# Neural-network predictions for possibly hypothetical materials (not calculations)

[ML-r2SCAN meta-GGA] Y2Cu7In3 in P2/m: formation energy per atom = -0.3 eV per atom
[ML-r²SCAN+rVV10] Rh(001) on YSi(010) (CrB structure) (remark: this method failed a lab check): separation work = 4.1 J m-2
[ML-r²SCAN+rVV10 with HSE06 band edges] I4/m Ga2Te5(100) on P3121 Te(10-10): band offset VBM(Ga₂Te₅) − VBM(Te) = -1.0 eV
[ML-r2SCAN meta-GGA] SrCaMgAg in F-43m: modulus of rigidity = 12 GPa
[ML-r2SCAN meta-GGA] LuMnAlGe in Cmcm: bulk modulus B_0 = 84 GPa
[ML-r2SCAN meta-GGA] Ca(BF₄)F in No. 15: electron effective mass = 0.7 m_e
[ML-r2SCAN meta-GGA] Cs5Ag2PO4 in P-42m: valence-band hole effective mass = 1.1 m_e
[ML-r²SCAN+rVV10] Im-3m Ta(110) on Pnma K2SO4(100) (remark: this method failed a lab check): ideal work of separation (W_sep) = 0.4 J m-2
[ML-r²SCAN+U+rVV10] MgGe2F6 in C2/c: formation energy per atom = -2.7 eV per atom
[ML-r²SCAN+rVV10] amorphous HfO₂-doped MgO (11 mol% HfO₂) (remark: a learned potential made the glass): Young's modulus E = 131 GPa
[ML-HSE06 hybrid DFT] BiAsSe₃ in No. 12, (100) slab, from the bulk band edges: ionization potential (IP) = 5.4 eV
[ML-r2SCAN meta-GGA] Pb₈TmAm₇O₂₄ in No. 2, (201) slab: surface energy = 0.6 J m-2
[ML-HSE06 hybrid DFT] Au₃NbTe₄ in No. 215, Mn dopant on a Nb site (remark: further charges may be stable): acceptor ionization energy (0/-) = 0.2 eV
[an ML model of a learned potential] amorphous Ge36Ga10Se54: mass density (ρ) = 4.7 g/cc
[ML-r²SCAN with hybrid band edges] Si with an a-Tb₀.₈Al₀.₂O₁.₆₃Y₀.₁₈ overlayer (remark: a learned potential made the glass; this method failed a lab check; 4f levels left out): band offset CBM(Tb₀.₈Al₀.₂O₁.₆₃Y₀.₁₈) − CBM(Si) = 1.7 eV
[ML-r²SCAN+rVV10] Ca₃N₆Te₂ in No. 12, (131) slab: ionization potential (IP) = 4.4 eV
[ML-r²SCAN+rVV10] F₄GeS₃ in No. 139: modulus of rigidity = 14 GPa
[ML-r2SCAN meta-GGA] LaSe₂ in No. 14: estimated energy gap = 0.4 eV
[ML-r²SCAN+rVV10] a-Se₆₉Ge₂₀Te₁₁ (remark: a learned potential made the glass): formation energy E_f = -0.1 eV per atom
[ML-r2SCAN meta-GGA] BaMo6O8 in R-3, (11-20) surface: ΔE_O* (r2SCAN) = 0.0 eV
[ML-r2SCAN meta-GGA] TaY/a-Al₂O₃ gate stack (remark: a learned potential made the glass): unrelaxed work of separation = 3.5 J m-2
[ML-r2SCAN meta-GGA] Rb₄Na₂Hf₂Nb₄As₆O₃ in No. 139: bulk modulus B_0 = 50 GPa
[ML-r²SCAN+rVV10] Cs₂Pd₃Te₄ in No. 69: static dielectric constant κ = 12
[ML-r²SCAN+rVV10] P42/nmc HfO2(001) on R-3m RbErS2(10-11), fit 3 (remark: this method failed a lab check): ideal work of separation (W_sep) = 0.6 J m-2